Estimates, from a fitted model

ML-estimated elastic constant C12 [GPa]
Al₀.₇₆Tl₀.₀₄Co₆.₃₂W₀.₈₈: 160
Ba₃Al₄Sb₆: 24
KCl₀.₇Br₀.₃: 7.2
CuSn₃: 46
Li₂PdBr₆: 14
Ce₀.₆₅La₀.₃₅: 17
NdFeBRh₃: 130
GaCu₂: 90
Cs₆PSe₅Br: 9
NiLiCl3 (Pm-3m): 22
Zr₅Ag₄O₁₂: 110
Rh₀.₆₇Pt₁.₃₃: 220
Fe₀.₆₂Ru₀.₃₈: 150
LiClO₃: 16
Bi₀.₉Eu₀.₁AlO₃: 90
CeCo₀.₁₅In₂.₈₅: 38
YbNb: 38
Ag₀.₉₃Tl₀.₀₇: 78
Zr₂Sb: 100
BaRbF₃: 22
Ti3Si: 90
Ni₀.₄₈₁Fe₂.₁₁₁₈Cd₀.₄₀₂₂O₄: 150
cubic Zr₀.₉₅Sn₀.₀₅V₂O₇ (Pa3̄): 43